SrGeO3/Sr0.5Pb0.5Zr0.5Ge0.5O3 on SrTiO3(001) / an ML model of a dielectric-dependent hybrid + SOC (remark: this method failed a lab check) / hole barrier from SrGeO3 into Sr0.5Pb0.5Zr0.5Ge0.5O3: -0.81 eV
CaYPdPt (Amm2) / ML-r²SCAN / plasma energy ħω_p: 4.19 eV
Li2CoSi2 (I41/amd) / ML-r²SCAN / formation energy from the elements: -0.23 eV/atom
CaSe4Y2 (P2/m, no. 10) / ML-r²SCAN / shear modulus: 30.1 GPa
TiN(100)/1L-ZrSe3 junction / ML-r2SCAN+rVV10 / unrelaxed W_sep: 1.37 J/m^2
AuCuPd(100) surface (I4mm, no. 107) / ML-r2SCAN+rVV10 / E_vac − EF: 4.95 eV
NZnZr3 (Pm-3m, no. 221), paired Zr-on-Zn and Zn-on-Zr antisites, charge: 0 / ML-r²SCAN / site-exchange energy for two neighboring atoms: 2.67 eV
RbMnP2O7 (P21/c) / ML-HSE / ε_inf: 2.81
amorphous Al81P13Ta6 / ML-r²SCAN (remark: a learned potential made the glass) / formation energy per atom (E_form): -0.05 eV/atom
Sr2Pd3Ga5 (Ibam), Pd and Ga on each other's sites, charge: 0 / ML-r²SCAN / site-exchange energy for two neighboring atoms: 0.56 eV
Ge9Hf2Sr (C2/m, no. 12) / ML-r²SCAN / formation energy from the elements: -0.27 eV/atom
La-Ta-Hf-O glass (cation ratio La:Ta:Hf = 75:15:10) / ML-r2SCAN with HSE06's shift (remark: a learned potential made the glass; this method failed a lab check) / estimated Tauc-plot optical bandgap: 5.07 eV
NaV3N4 (Pm) / ML-r²SCAN / estimated VBM–CBM gap: 0.00 eV
amorphous SiO2/HfO2 interface with 10.9×10¹⁴ silver atoms per cm² added as an oxide layer / ML-r²SCAN (remark: a learned potential made the glass; this method failed a lab check; the HfO2 is largely crystalline) / Vth shift: -0.945 V
amorphous La55Si27Ta10Al8 oxide / ML-HSE (remark: a learned potential made the glass) / estimated bandgap with tail states: 5.43 eV
Sr(001) on NbB(111) (CrB structure) / ML-r2SCAN+rVV10 (remark: this method failed a lab check) / ideal work of separation (W_sep): 1.74 J/m^2